These calculated values have been blurred a little, so none is exact

According to approximate hybrid DFT (HSE06), a carbon–phosphorus defect pair (C_i–P_Si) in diamond cubic elemental silicon has a trap depth Ec − Et (0/1-) of 0.29 eV.

At the approximate hybrid DFT (HSE06) level, a zirconium–zirconium defect pair (Zr_Y–Zr_Y) in C-type yttrium(III) oxide shows a trap level Et − Ev (1-/2-) of 5.75 eV.

According to approximate hybrid DFT (HSE06), a hydrogen–indium defect pair (H_i–In_Ga) in zinc blende gallium monoarsenide has a trap depth Ec − Et (1+/1-) of 0.2 eV.

According to approximate hybrid DFT (HSE06), a tungsten–hafnium defect pair (W_In–Hf_In) in indium gallium zinc oxide (space group P2/m, monoclinic) (ordered alloy structure) (remark: Hf_In–W_In(+4) may not be converged; W_In(+3) may not be converged) has a binding energy (positive if bound) for (Hf_In-W_In)[4+] formed from Hf_In[1+] + W_In[3+] of -0.11 eV.

At the approximate hybrid DFT (HSE06) level, a vacancy–fluorine defect pair (Va_La–F_O) in A-lanthanum(III) oxide (remark: F_O–v_La can rearrange into a lower defect) shows a binding energy (positive if bound) for (F_O-Va_La)[2-] formed from F_O[1+] + Va_La[3-] of 0.36 eV.

According to approximate hybrid DFT (HSE06), a vacancy–sulfur defect pair (Va_In–S_As) in CuAu-I ordered In0.5Ga0.5As (space group P-4m2, tetragonal) (ordered alloy structure) (remark: v_In can rearrange into a lower defect) has a binding energy (positive if bound) for (S_As-Va_In)[0] formed from S_As[1+] + Va_In[1-] of 0.83 eV.

According to approximate hybrid DFT (HSE06), a silicon–silicon defect pair (Si_N–Si_N) in beta-trisilicon tetranitride (space group P63/m, hexagonal) has a trap level Et − Ev (0/2-) of 4.81 eV.

According to approximate hybrid DFT (HSE06), Si on Al's site next to Ti on Al's site in wurtzite AlN (space group P63mc) has a binding energy (positive if bound) for (Si_Al-Ti_Al)[1-] formed from Si_Al[1+] + Ti_Al[1-] + e⁻ of 1.14 eV.

According to approximate hybrid DFT (HSE06), a hydrogen–selenium defect pair (H_i–Se_P) in zinc blende indium monophosphide has a binding energy (positive if bound) for (Se_P-H_i)[2+] formed from Se_P[1+] + H_i[1+] of -0.29 eV.

At the approximate hybrid DFT (HSE06) level, a vacancy–scandium defect pair (Va_O–Sc_Hf) in m-hafnium dioxide shows a trap level Et − Ev (2+/1+) of 0.11 eV.

According to approximate DFT (r2SCAN), Fe_i migration in monoclinic zirconium oxide (q = 0, unpaired electrons: 2) has a migration barrier in the (1 0 0) plane of 2.1 eV.

At the approximate hybrid DFT (HSE06) level, C on Al's site next to Ge on Al's site in alpha-Al2O3 (space group R-3c) shows a trap depth Ec − Et (1+/0) of 2.71 eV.

At the approximate hybrid DFT (HSE06) level, a hydrogen–vacancy defect pair (H_i–Va_O) in zircon-type ZrSiO4 shows a binding energy (positive if bound) for (Va_O-H_i)[1-] formed from Va_O[0] + H_i[1-] of 0.15 eV.

According to approximate DFT (r2SCAN), Ti_i migration in bulk 2H-molybdenum(IV) sulfide (q = +2, unpaired electrons: 2) (remark: r2SCAN's barrier changed by -0.16 eV from the smaller supercell to the larger, so it may not be converged in the cell's size) has a migration barrier in the (0 0 1) plane of 1.31 eV.

According to approximate hybrid DFT (HSE06), a carbon–aluminum defect pair (C_O–Al_Zr) in ordered Hf0.5Zr0.5O2 (space group Pc, monoclinic) (ordered alloy structure) has a trap level Et − Ev (3+/0) of 3.11 eV.

At the approximate hybrid DFT (HSE06) level, a tin–lithium defect pair (Sn_Ga–Li_Ga) in beta-gallia (space group C2/m, monoclinic) shows a binding energy (positive if bound) for (Li_Ga-Sn_Ga)[1+] formed from Li_Ga[0] + Sn_Ga[1+] of 0.31 eV.